ScAl6GaAs8 (P-43m) was studied in ML-r²SCAN, where its hydrostatic bulk modulus equals 72 GPa.

Within ML-r²SCAN, Cu4 In1 Nb5 (#123) is found to have a hydrostatic bulk modulus of 158 GPa.

Ag1 Gd1 Ni1 (#118) was studied in ML-r²SCAN, where its hydrostatic bulk modulus equals 89 GPa.

Cd3 In2 Mg3 Pd1 (#99) was studied in ML-r²SCAN, where its hydrostatic bulk modulus equals 56 GPa.

Ba4 Ge9 Pt3 Se8 Te24 (#81) was studied in ML-r2SCAN+rVV10, where its hydrostatic bulk modulus equals 27 GPa.

Within ML-r²SCAN, Cu4 Ga1 Mo1 Ru3 (#147) is found to have a hydrostatic bulk modulus of 214 GPa.

C₁₀H₉AgF₃N₃O₃S (#2) was studied in ML-r2SCAN+rVV10, where its hydrostatic bulk modulus equals 13 GPa.

Within ML-r²SCAN, Si1 W1 Zn1 (#153) is found to have a hydrostatic bulk modulus of 205 GPa.

Mn1 O7 P2 (#14) was studied in ML-r2SCAN+U, where its hydrostatic bulk modulus equals 81 GPa.

Within ML-r²SCAN, Zn5Pt4Bi6 (Immm) is found to have a hydrostatic bulk modulus of 85 GPa.

S4 Sb4 Te3 (#194) was studied in ML-r2SCAN+rVV10, where its hydrostatic bulk modulus equals 26 GPa.

Within ML-r²SCAN, Mn2Bi3 (C2/m) is found to have a hydrostatic bulk modulus of 39 GPa.

Within ML-r²SCAN, O1 Sc3 Sn1 (#63) is found to have a hydrostatic bulk modulus of 102 GPa.

C₈H₆BN₃O (#2) was studied in ML-r2SCAN+rVV10, where its hydrostatic bulk modulus equals 12 GPa.

Within ML-r²SCAN, Ca2TaCrAg8 (P-42m) is found to have a hydrostatic bulk modulus of 76 GPa.

Within ML-r2SCAN+U, Hf1 O7 V1 Zr2 (#5) is found to have a hydrostatic bulk modulus of 157 GPa.

Within ML-r²SCAN, Pt2 Ra6 Se1 (#12) is found to have a hydrostatic bulk modulus of 15 GPa.

NdZn3Si2 (P6/mmm) was studied in ML-r²SCAN, where its hydrostatic bulk modulus equals 91 GPa.

Bi1 In1 Ni1 Sr1 (#47) was studied in ML-r2SCAN+rVV10, where its hydrostatic bulk modulus equals 52 GPa.

Within ML-r²SCAN, C1 Sn1 Zr2 (#160) is found to have a hydrostatic bulk modulus of 134 GPa.

Pt3 Sn2 (#63) was studied in ML-r²SCAN, where its hydrostatic bulk modulus equals 164 GPa.

Within ML-r²SCAN, CaAl12O19 (P63mc) is found to have a hydrostatic bulk modulus of 207 GPa.

Within ML-r2SCAN+rVV10, CdTlSb (Pnma) is found to have a hydrostatic bulk modulus of 38 GPa.

Within ML-r²SCAN, Ag1 F5 Ga1 Li1 (#15) is found to have a hydrostatic bulk modulus of 54 GPa.